ML estimates for materials that may not exist (not simulated directly).

We ran ML-r2SCAN on a neutral O-site vacancy in BiO2Rb (No. 15) (O-rich) and found that its E_form is 3.33 eV. We ran ML-r2SCAN on a neutral O vacancy in Y3NiO6 (Cmc21) (O-rich) and found that its E_form is 2.24 eV. When a neutral Sb-site vacancy in InO6Sb3 (No. 11) (Sb-rich) is calculated with ML-r2SCAN+rVV10, the E_form is 3.88 eV. When a neutral Ca-site vacancy in ordered CaMg0.5Hg0.5S2 (No. 121) (Ca-rich) is calculated with ML-r2SCAN+rVV10, the E_form is 6.71 eV. We ran ML-r2SCAN on a neutral Hf-site vacancy in ordered Hf0.5Ti0.5O2 (No. 141) (Hf-rich) and found that its E_form is 16.49 eV. We ran ML-r2SCAN+rVV10 on a neutral Se vacancy in Sr2OSe (R-3m) (Se-rich) and found that its E_form is 5.31 eV. We ran ML-r2SCAN on a neutral Ca-site vacancy in Ca6N14Ta7 (No. 2) (Ca-rich) and found that its E_form is 1.99 eV. We ran ML-r2SCAN on a neutral In vacancy in InGa2Se4 (Cc) (In-rich) and found that its E_form is 1.07 eV. When a neutral C-site vacancy in C2NbSc (No. 227) (C-rich) is calculated with ML-r2SCAN, the E_form is 0.46 eV. When a neutral Sr-site vacancy in Ge3Sr5 (No. 140) (Sr-rich) is calculated with ML-r2SCAN, the E_form is 1.58 eV. When a neutral Tl-site vacancy in OTl (No. 139) (Tl-rich) is calculated with ML-r2SCAN, the E_form is 3.53 eV. We ran ML-r2SCAN on a neutral Sr-site vacancy in O4RhSr2 (No. 142) (Sr-rich) and found that its E_form is 7.25 eV.